Estimated by a model fitted to DFT

When the VIr3 (100) [Pm-3m]/erbium (10-10) [P6_3/mmc] interface is calculated with ML-estimated r2SCAN+rVV10, the work per unit area to separate the interface into two free surfaces is 4.8 J m-2.
When Mo(110) on Cu2O(111) (cuprite structure) is calculated with ML-estimated r2SCAN+rVV10 (remark: this method failed a lab check: a work of adhesion's change between two substrates), the reversible work per unit area to separate the interface into two free surfaces is 3 J m-2.